{"compound": "SnO₂ (101) (P4₂/mnm) with a CoGa (110) (Pm-3m) overlayer, lattice match 3", "method": "ML-r²SCAN+rVV10 with HSE06 band edges", "remark": "this method failed a lab check", "n-type barrier height [eV]": 0.02}
{"compound": "TaNb₃Hg₂O₄F₁₆", "space_group": "P1", "method": "ML-r²SCAN+rVV10", "hole effective mass mh* [m₀]": 10.1}
{"compound": "Th₃Pd₄", "space_group": "R-3", "method": "ML-r²SCAN", "estimated band gap [eV]": 0.00}
{"compound": "platinum", "space_group": "Fm-3m", "system": "dilute S impurity", "method": "ML-r²SCAN", "enthalpy of dissolution of the solute from its elemental form [eV]": 1.76}
{"compound": "Rb₂BaP₂O₆", "space_group": "C2/m", "method": "ML-r²SCAN", "bulk elastic modulus [GPa]": 45.2}
{"compound": "Mg₂CdSbP", "space_group": "C2/m", "method": "ML-r²SCAN+rVV10", "electron band mass [m₀]": 0.235}
{"compound": "Sr₂Ca₂ZnHgSb₄", "space_group": "R3", "method": "ML-HSE06+D3", "estimated band gap [eV]": 0.72}
{"compound": "LuPt on top of a-Al₂O₃", "method": "ML-r²SCAN", "remark": "a learned potential made the glass", "work of separation with slabs frozen at the interface geometry [J m⁻²]": 2.46}
{"compound": "TlSbSe₂", "space_group": "P2₁/m", "method": "ML-r²SCAN and r²SCAN+rVV10", "static dielectric constant κ": 65.3}
{"compound": "amorphous Nb76Ni24 oxynitride with 50% N", "method": "ML-r²SCAN", "remark": "a learned potential made the glass", "static relative permittivity εr": 29.5}
{"compound": "sulfurous oxychloride(10-4) surface", "space_group": "P2₁/c", "method": "ML-r²SCAN+rVV10", "surface formation energy [J m⁻²]": 0.13}
{"compound": "non-crystalline Sc₀.₅₈Si₀.₃₇Al₀.₀₅O₁.₆₈₅", "method": "ML-r²SCAN", "remark": "a learned potential made the glass", "estimated Eg (with band tails) [eV]": 4.27}
{"compound": "Pd₂Te₃", "space_group": "R-3m", "method": "ML-r²SCAN+rVV10", "estimated band gap [eV]": 0.00}
{"compound": "CaMn2I6", "space_group": "C2/m", "method": "ML-r²SCAN+U+rVV10", "hole effective mass mh* [m₀]": 1.41}
{"compound": "NiO (100) (Fm-3m) with an YSi₂ (10-10) (P6/mmm) overlayer", "method": "ML-r²SCAN+rVV10 with HSE06 band edges", "remark": "this method failed a lab check", "n-type barrier height [eV]": 2.27}
{"compound": "CaTa₂Nb₆W₉", "space_group": "I4₁/a", "method": "ML-r²SCAN", "enthalpy of formation [eV per atom]": 0.05}